{"formula": "Ba2Ga2Ge3Au3S8", "sg": "Pbca, orthorhombic", "xc": "ML-r2SCAN meta-GGA", "mh* [mₑ]": 2.0}
{"formula": "strontium magnesium zinc fluoride SrMgZnF6", "sg": "P-31c, trigonal", "xc": "ML-r2SCAN meta-GGA", "mh* [mₑ]": 18}
{"formula": "K2TiP2", "sg": "Ibam", "xc": "ML-r2SCAN, averaged at 300 K, over all directions", "average effective mass of holes [mₑ]": 0.6}
{"formula": "cesium titanium sulfide CsTiS4", "sg": "P4/nbm, tetragonal", "xc": "ML-r2SCAN meta-GGA", "mh* [mₑ]": 1.1}
{"formula": "Cd5P2I4", "sg": "Pm", "case": "carriers: holes", "xc": "ML-HSE06 with spin-orbit coupling where it matters, averaged at 300 K", "average effective mass of holes with the HSE06 hybrid functional [mₑ]": 0.7}
{"formula": "yttrium aluminum oxide Y3Al5O12", "sg": "Ia-3d, cubic", "xc": "ML-r2SCAN meta-GGA", "mh* [mₑ]": 4}
{"formula": "CsBiMo2O8", "sg": "P21/c", "xc": "ML-r2SCAN meta-GGA", "mh* [mₑ]": 3.2}
{"formula": "Cd2Ti(P2O7)2", "sg": "C2/c, monoclinic", "xc": "ML-r2SCAN meta-GGA", "mh* [mₑ]": 5}